These calculated values have been blurred a little, so none is exact

- SiC (P63mc), Bi migration by the vacancy mechanism, 4H, on Si's site, paired with a vacancy of Si, charge +1, unpaired electrons: 2: approximate r2SCAN kinetic barrier to long-range diffusion (within the (0 0 1) plane) 6.26 eV
- SrTiO3, -1 state of F(i), tetragonal: approximate r2SCAN migration barrier (within the (1 1 0) plane) 0.93 eV
- WS2 (P63/mmc), migration of interstitial Ar, bulk 2H, charge 0: approximate r2SCAN (remark: r2SCAN's barrier changed by -0.38 eV from the smaller supercell to the larger, so it may not be converged in the cell's size) migration barrier (within the (0 0 1) plane) 1.36 eV
- GeO2 (P3121), migration of interstitial He, α-quartz, charge 0: approximate HSE06 migration energy (along [0 0 1]) 0.04 eV